Properties predicted by machine learning for real and hypothetical materials:

With ML-DFT-r2SCAN, we obtain for C3 Cr2 Sc2 in C2/m, monoclinic a Young's modulus of 246 GPa.
With ML-DFT-r2SCAN, we obtain for TiCoIr in Pmmn a least unscreened plasma energy over polarisations of 2.63 eV.
With ML-DFT-r2SCAN, we obtain for ScVSi in P4/nmm an elastic constant (C13) of 65 GPa.
Calculations on Fe2 O5 Sr1 Y1 in P4/nmm, tetragonal with ML-r²SCAN+U yield a mean interband ε2 from 800 to 2500 nm of 1.4.
With ML-r²SCAN+U, we obtain for Sr2LaCoO5 in P4/nmm a largest atomic moment of 2.77 μB.
Calculations on V_Zn⁰ in Ba2 O1 Ti2 Zn2 in P6_3/mmc, hexagonal (under zinc-rich conditions) with ML-r²SCAN+rVV10 yield a unrelaxed formation energy of 1.72 eV.
Calculations on Ga1 O1 P1 Sr1 in P6_3mc, hexagonal with ML-HSE06, of the electrons alone, at long wavelengths yield a birefringence of 0.520.
With ML-r²SCAN+rVV10, we obtain for a Pb(111) coating on Mo-terminated Mo2B(001) (remark: this method failed a lab check) a work of adhesion (at most twice the metal's surface energy) of 0.95 J/m².